orthorhombic barium molybdenum tantalum oxide (Ba2MoTaO6) [Pnma] was studied in ML-r²SCAN+U, where its effective hole mass equals 2.6 mₑ.

Within ML-HSE06, trigonal lithium bismuth molybdenum oxide (LiBiMo2O8) [P-3] is found to have a predicted energy band gap of 4.4 eV.

The (061) surface of Fe2OsB2 [Cmmm] was studied in ML-PBEsol, where its surface formation energy equals 2.6 J m-2.

Within ML-r²SCAN+rVV10, GeTeS glass (atomic ratio Ge:Te:S = 25:47:28) (remark: a learned potential made the glass) is found to have an energy of formation of -0.1 eV atom⁻¹.

Within ML-r²SCAN+rVV10, CsGeI3(11-20) on top of ScPdSb(110), coincidence cell 2 (remark: this method failed a lab check) is found to have a work of separation per unit area of 0.8 J m-2.

Within ML-HSE06, GeAsSbSe glass (atomic ratio Ge:As:Sb:Se = 12:22:22:44) (remark: a learned potential made the glass) is found to have a predicted electronic gap not counting tail states of 1.8 eV.

a Hf4CuSi4 contact to 3C-SiC(100) was studied in ML-r2SCAN, where its areal energy density of the interface equals 2.1 J m-2.

Within ML-r²SCAN+rVV10 with HSE06 band edges, ML MoS2/AuIn2(111) (remark: this method failed a lab check) is found to have an electron Schottky barrier of 0.4 eV.

Pna21 MgGeN2(010) on Fm-3m CaO(100) was studied in ML-r²SCAN+rVV10 (remark: this method failed a lab check), where its work of separation per unit area equals 1.1 J m-2.

Ti–Si–Ta–O–N glass (23.8 at.% Ti, 8.3 at.% Si, 2.4 at.% Ta, 56.4 at.% O and 9.2 at.% N) was studied in ML-r2SCAN (remark: a learned potential made the glass), where its ΔEf equals -2.6 eV atom⁻¹.

Within ML-HSE06, the monoclinic Ag2H3C6O4SCl (10-1) surface [P2_1/c] (from the bulk band edges) is found to have an E_vac − E_VBM of 6.4 eV.

monoclinic RuAsO4 [P2_1/c] was studied in ML-HSE06, where its ion-clamped dielectric constant equals 5.4.

Within ML-r²SCAN with HSE06 band edges, Ba on Mg's site in Ba2MgMoO6 [Fm-3m] (in the growth that favours it most) (remark: further charges may be stable) is found to have a formation energy ΔEf with the Fermi level at the center of the bandgap of 4.2 eV.

Within ML-r²SCAN+rVV10, the Ta(110)/HfSi(111) interface (remark: this method failed a lab check) is found to have an interface separation energy of 4.1 J m-2.

Within ML-r²SCAN+rVV10, cubic lutetium magnesium indium selenide (LuMg5In3Se11) [Fd-3m] is found to have a predicted energy band gap of 1.0 eV.

monoclinic Na2CoCO4 [Pc] was studied in ML-r²SCAN+U, where its bulk elastic modulus equals 60 GPa.

Within ML-r²SCAN+rVV10 with HSE06 band edges, Pbam Ca2SnO4(010) on Fm-3m Cs2PtCl6(111) is found to have a VBO (Ca2SnO4 − Cs2PtCl6) of 1.0 eV.

Within ML-r2SCAN, the rhombohedral Zr6BI12 (01-12) surface [R-3] is found to have a surface formation energy of 0.1 J m-2.

hexagonal intermetallic Ti3Rh2IrGa3 [P-62m] was studied in ML-r2SCAN, where its bulk resistivity at room temperature equals 86 μΩ·cm.

the junction between β-In0.5Al0.5GaO3 and β-AlGa0.75In0.25O3, (010) orientation, at the in-plane lattice constant of β-AlIn0.25Ga0.75O3 was studied in an ML model of a dielectric-dependent hybrid with spin–orbit coupling (remark: this method failed a lab check), where its CBO (β-AlIn0.25Ga0.75O3 − β-Al0.5In0.5GaO3) equals 0.8 eV.

SbTeSe glass (atomic ratio Sb:Te:Se = 26:33:41) was studied in ML-r²SCAN+rVV10 (remark: a learned potential made the glass), where its Young's modulus E equals 19 GPa.

amorphous Si63Ti21Al16 oxide was studied in ML-r²SCAN with HSE06's shift (remark: a learned potential made the glass; this method failed a lab check), where its predicted Tauc optical gap equals 4.7 eV.

I41/a BaWO4(001) on P21/c HfO2(11-1) was studied in ML-r²SCAN+rVV10 with HSE06 band edges, where its VBO (BaWO4 − HfO2) equals -1.1 eV.

Within ML-r²SCAN+rVV10, the Sb(0001)/C-terminated WC(0001) interface (remark: this method failed a lab check) is found to have an interface separation energy of 1.7 J m-2.